Surrogate-model predictions

Q: What does surrogate r2SCAN+rVV10 give for Pnma YCuS2(100) on P4/nmm LaCuOSe(102)?
A: The ideal work of separation (W_sep) is 0.94 J/m2.

Q: What does surrogate r2SCAN+rVV10 give for C40 NbGe2(10-10)/cubic MgAu(100)?
A: The ideal work of separation (W_sep) is 2.16 J/m2.

Q: What does surrogate r2SCAN+rVV10 give for cubic ScAl3(110)/orthorhombic VB(001)?
A: The ideal work of separation (W_sep) is 3.8 J/m2.

Q: What does surrogate r2SCAN+rVV10 give for D022 NbGa3(001)/tetragonal MnPd(101)?
A: The ideal work of separation (W_sep) is 3.18 J/m2.

Q: What does surrogate r2SCAN+rVV10 give for antifluorite Rh2P(100)/cubic MgPd(111)?
A: The ideal work of separation (W_sep) is 3.21 J/m2.

Q: What does surrogate r2SCAN+rVV10 give for hexagonal Zr5Ge3(0001)/trigonal SrZn2As2(0001) (remark: this method failed a lab check: work of separation)?
A: The ideal work of separation (W_sep) is 2.17 J/m2.

Task: estimate the surrogate r2SCAN+rVV10 result for the CuZn(110)–SrMoO4(001) (scheelite type) interface (remark: this method failed a lab check: a work of adhesion's change between two substrates).
Answer: separation work 0.47 J/m2

Task: estimate the surrogate r2SCAN+rVV10 result for Pm-3m ScRh3(110) on Fd-3m Si(110) (remark: this method failed a lab check: work of separation).
Answer: ideal work of separation (W_sep) 4.74 J/m2

Q: What does surrogate r2SCAN+rVV10 give for orthorhombic Nb3B4(001)/monoclinic TaON(11-1) (remark: this method failed a lab check: work of separation)?
A: The ideal work of separation (W_sep) is 3.15 J/m2.

Q: What does surrogate r2SCAN+rVV10 give for Rh(111) on TiO2-ended BaTiO3(001) (cubic perovskite structure) (remark: this method failed a lab check: a work of adhesion's change between two substrates)?
A: The separation work is 1.78 J/m2.

Q: What does surrogate r2SCAN+rVV10 give for orthorhombic ScGe(111)/bcc Na(110)?
A: The ideal work of separation (W_sep) is 0.86 J/m2.

Task: estimate the surrogate r2SCAN+rVV10 result for the Nb(110)–Mo2B(101) (CuAl2 type) interface (remark: this method has passed no lab check, and failed one on pairs that react).
Answer: separation work 4.96 J/m2

Task: estimate the surrogate r2SCAN+rVV10 result for orthorhombic ScGe(001)/CsCl-type YbIn(100).
Answer: ideal work of separation (W_sep) 1.89 J/m2

Q: What does surrogate r2SCAN+rVV10 give for antifluorite Ir2P(111)/cubic BAs(110) (remark: this method failed a lab check: work of separation)?
A: The ideal work of separation (W_sep) is 2.82 J/m2.

Task: estimate the surrogate r2SCAN+rVV10 result for the Ca(111)–Ga2O3(0001) (corundum structure) interface (remark: this method failed a lab check: a work of adhesion's change between two substrates).
Answer: separation work 2.51 J/m2

Q: What does surrogate r2SCAN+rVV10 give for Fm-3m ZrN(100) on Pbca HfO2(010) (remark: this method failed a lab check: work of separation)?
A: The ideal work of separation (W_sep) is 1.95 J/m2.

Task: estimate the surrogate r2SCAN+rVV10 result for hexagonal Hf(10-11)/cubic ThN(111).
Answer: ideal work of separation (W_sep) 3.41 J/m2

Task: estimate the surrogate r2SCAN+rVV10 result for 413 MAX phase AlTi4N3(0001)/tetragonal TlInSe2(211) (remark: this method failed a lab check: work of separation).
Answer: ideal work of separation (W_sep) 2.78 J/m2

Task: estimate the surrogate r2SCAN+rVV10 result for body-centered tetragonal In(001)/cubic AlSb(110) (remark: this method failed a lab check: work of separation).
Answer: ideal work of separation (W_sep) 0.83 J/m2

Task: estimate the surrogate r2SCAN+rVV10 result for R-3c Zr3O(0001) on P4/mmm MnGa(001).
Answer: ideal work of separation (W_sep) 3.82 J/m2

Task: estimate the surrogate r2SCAN+rVV10 result for fluorite-type PrH2(111)/tetragonal Ti2N(110).
Answer: ideal work of separation (W_sep) 2.11 J/m2

Q: What does surrogate r2SCAN+rVV10 give for P63/mmc Ta3AlC2(0001) on I4/mmm WSi2(001)?
A: The ideal work of separation (W_sep) is 4.7 J/m2.

Q: What does surrogate r2SCAN+rVV10 give for P6422 TaSi2(0001) on R-3m RbTbSe2(10-14) (remark: this method failed a lab check: work of separation)?
A: The ideal work of separation (W_sep) is 0.98 J/m2.

Q: What does surrogate r2SCAN+rVV10 give for CsCl-type YbIn(100)/cubic Laves phase ZrW2(110)?
A: The ideal work of separation (W_sep) is 3.56 J/m2.